Compound  Space group  Theory  Electron effective mass along c [m_e]
CrVF6  R-3  ML-r²SCAN+U  10.3
KP  P212121  ML-r²SCAN+rVV10  0.72
Ra6As3Br2Cl  C2/c  ML-r²SCAN+rVV10  0.36
GaCuLaCaO5  P-1  ML-DFT-r2SCAN  1.21
YSeI  Pmmn  ML-r²SCAN+rVV10  1.80
Ca8P5F  I-4  ML-DFT-r2SCAN  0.80
BiN2F5  Immm  ML-r²SCAN+rVV10  1.90
AlCa3P3  Pnma  ML-DFT-r2SCAN  0.94
AuCu3GaAl3S8  P3121  ML-DFT-r2SCAN  0.31
AcLiO2  Pnma  ML-DFT-r2SCAN  0.89
CsGeON  Pca21  ML-DFT-r2SCAN  0.35
C6H6Br2KNO3S  P21/c  ML-r²SCAN+rVV10  4.3
Hf3Cd3AgF20  P63/m  ML-DFT-r2SCAN  1.50
Mo2InTlO8  P-3m1  ML-r²SCAN+U  11.4
ScLiSrSeS2  P4/mmm  ML-DFT-r2SCAN  1.31
InTl2KCl6  R-3  ML-r²SCAN+rVV10  1.39
Na2BaO2  I41/amd  ML-DFT-r2SCAN  0.59
NbKTe2  P63/mmc  ML-DFT-r2SCAN  0.50
SnMg2Br6  P-31m  ML-r²SCAN+rVV10  1.01
H5BNI  Cmc21  ML-r²SCAN+rVV10  0.79
C4H10Cl2Sb10Zn  C2/c  ML-r²SCAN+rVV10  0.75
PbSn4Ba2Fr6I19Cl  P-4m2  ML-r²SCAN+rVV10  1.00
YSrF5  P212121  ML-DFT-r2SCAN  1.08
Mo6GaAsS9  I-4  ML-DFT-r2SCAN  1.82